Values estimated by a neural network for materials that may not exist

ML-DFT-r2SCAN predicts that palladium monosulfide (Pa-3, No. 205) has a bulk resistivity at room temperature of 52 μΩ-cm.
ML-r²SCAN+rVV10 predicts that monolayer MoTe2 on Hf(10-10) has an unrelaxed interfacial cleavage energy of 1.74 J m-2.
ML-r²SCAN+rVV10 predicts that two-layer CuTe2I (remark: this method failed a lab check) has a reversible work of separation per unit interface area of 0.301 J m-2.
ML-DFT-r2SCAN predicts that amorphous iron-scandium-boron (82 at.% Fe, 6 at.% Sc and 12 at.% B) (remark: a learned potential made the glass) has a formation energy of 0.06 eV/atom.
ML-DFT-r2SCAN gives BeTiN2 (I-42d, No. 122) an electronic dielectric constant of 7.07.
ML-DFT-r2SCAN predicts that Zr8In7Ge3C6 (P4/mmm, No. 123) (remark: without LO-TO splitting) has an ω_max(Γ) of 661 cm^-1.
ML-r²SCAN+rVV10 gives amorphous Ge26As22Te52 (remark: a learned potential made the glass) a tensile modulus of 22.6 GPa.
ML-r²SCAN+rVV10 gives Tl(0001) on ZnWO4(010) (wolframite structure) (remark: this method failed a lab check) an interfacial cleavage energy of 0.48 J m-2.
ML-DFT-r2SCAN gives Y3NiBiSe7 (P6_3, No. 173) (at 300 K) a k_L (no isotope scattering) of 0.80 W/(m·K).
ML-DFT-r2SCAN predicts that TaIr on a CdTe (110) substrate has an interface energy per unit area of 1.34 J m-2.
ML-DFT-r2SCAN predicts that Al5WO9 (P-3, No. 147) has a shear modulus of 144 GPa.
ML-DFT-HSE06 gives Ca(N2H5)2(MoO4)2 (P-1) an estimated E_gap of 5.09 eV.
ML-DFT-r2SCAN predicts that In2PtB2(22-3) surface (C2/m, No. 12) has a γ_surf of 0.73 J m-2.
ML-r²SCAN+rVV10 gives Sr2Ag2USe5 (C2/m, No. 12) (at 300 K) a k_L (no isotope scattering) of 0.82 W/(m·K).
ML-r²SCAN+rVV10 with HSE06 band edges predicts that Ir (001) deposited on spinel-type MgGa2O4 (001) has an n-SBH of 1.98 eV.
ML-DFT-r2SCAN predicts that HfAg3(221) surface (Pm-3m, No. 221) has an electron work function of 4.15 eV.